These calculated values have been blurred a little, so none is exact.

The approximate r2SCAN number for the migration barrier (along [0 0 1]) of gold diffusing interstitially in rutile titanium(IV) oxide (q = +3) (remark: The test that the top is a first-order saddle didn't settle) is 0.67 eV.
Approximate HSE06 puts the migration barrier (in all three dimensions) for potassium diffusing interstitially in diamond-cubic elemental silicon (q = +1) at 1.47 eV.
Evaluating the migration barrier (in all three dimensions) for the aluminum–vacancy pair moving on the zinc sublattice in zinc blende ZnS (q = -1) with approximate HSE06 gives 1.9 eV.
The approximate HSE06 functional places the migration barrier (in all three dimensions) for the tin–vacancy pair moving on the silicon sublattice in 3C-carborundum (q = +1, unpaired electrons: 1) at about 7.85 eV.
The approximate HSE06 value of the migration barrier (in all three dimensions) for the chlorine–vacancy pair moving on the sulfur sublattice in zinc blende ZnS (q = +1) is about 2.9 eV.
Entry for argon diffusing interstitially in rutile titanium(IV) oxide (q = 0) (remark: In r2SCAN a form with the displaced host atom further from the guest, or the host further rearranged, lies up to 0.3 eV below the lowest compact form): approximate r2SCAN migration barrier (along [0 0 1]) = about 1.0 eV.
